monolayer MoSe2 on Cu(111) | ML-r2SCAN+rVV10 | unrelaxed work of separation: 0.9 J/m²